Approximate values from a learned model for materials that may not exist (not calculations).

ML-r2SCAN+rVV10 run on R-3m MgAl2Se4(0001) on top of Pnma titanium monosilicide (210) finished: closest atomic contact across the interface = 3.2 Å
ML-HSE run on Co3GaTe6 (cobalt gallium telluride) [#146] finished: saturation magnetic polarisation J_s = 0.08 T
ML-r2SCAN+rVV10 run on Sc6Ga2Se3S9 [P21] finished: vib. free energy (1000 K) = -340 meV atom⁻¹
ML-r2SCAN+rVV10 run on O8H22I4N2Pb [#14] finished: conduction-band density-of-states effective mass = 0.7 m₀
ML-r2SCAN shifted to the HSE06 gap+SOC run on BeGa2Te4 (beryllium gallium telluride) [#111] finished: ordinary refractive index at 589 nm = 3.4
ML-r2SCAN+SOC run on Nd3Ag3TeS8 [#166] finished: linear spin-splitting coefficient of the conduction band = 0.000 eV Å
ML-r²SCAN run on LuNbO4 [P2/c] finished: estimated logarithmic volume derivative of the minimum direct bandgap = -0.5 eV
ML-r2SCAN and r2SCAN+rVV10 run on C17H23NO4 [P1] finished: optical index n = 1.61
ML-r²SCAN run on Mn6In5Sn [Cmmm] finished: average interband ε₂ between 800 and 2500 nm = 33
ML-r²SCAN run on CsNa2TaAlCuO7 [#129] finished: spacing between the uppermost valence band and the next one of like spin = 0.01 eV
ML-r²SCAN run on intermetallic TaRh9Sn2 [#123] finished: bulk resistivity × electron mean free path = 12 ×10⁻¹⁶ Ω m²
ML-r2SCAN+U run on Rb4Pu3Ni2Bi3O24 [#41] finished: saturation magnetic polarisation J_s = 0.07 T
ML-r2SCAN+rVV10 run on KMnS2 [I4mm] finished: spin polarisation at the Fermi level = 100 %
ML-r²SCAN run on EuNiSi2 (europium nickel silicide) [#63] finished: imaginary part of the dielectric constant due to interband transitions at 1.5 eV = 18
ML-r2SCAN+rVV10 run on Dy4Te3Se4 [C2/m] (remark: 4f levels left out) finished: estimated direct gap E_g,dir with spin-orbit coupling included = 1.6 eV
ML-r²SCAN run on CaBe3O4 (calcium beryllium oxide) [#190], evaluated at temperature T = 300 K finished: lattice thermal diffusivity = 3.9 mm²/s